Compound, Space group, Functional, Result
Ag2CdGeTeS3, "Pmn21, orthorhombic", ML-r2SCAN, ε_inf 7.36
Ca4Al3CrSiCS14, "P1, triclinic", ML-r²SCAN+U and HSE06, ε_inf 5.09
CsBaB3O6, P321, ML-r2SCAN, electronic contribution to the dielectric constant from r2SCAN 2.55
ScNF2, "C2/m, monoclinic", ML-HSE06, ε_inf 2.24
ZnTaF7, "P-1, triclinic", ML-HSE06, ε_inf 2.20
CeBiNSe2, P4/nmm, ML-r2SCAN, electronic contribution to the dielectric constant from r2SCAN 21.7
Cu2NiO3, "Pmmn, orthorhombic", ML-r²SCAN+U and HSE06, ε_inf 5.55
MgZnNi3O8, "R-3m, rhombohedral", ML-HSE06, ε_inf 6.13